# Approximate values from a learned model (not first-principles results)

compound; theory; result
cubic RbCl(100) on top of cubic InSb(111)A; ML-r2SCAN+rVV10 with HSE06 band edges; valence band discontinuity ΔE_v (positive if higher in RbCl) -4.0 eV
orthorhombic YScO3(100) on top of Cu3NbTe4(110) (P-43m); ML-r2SCAN+rVV10 with HSE06 band edges; valence band discontinuity ΔE_v (positive if higher in YScO3) -2.4 eV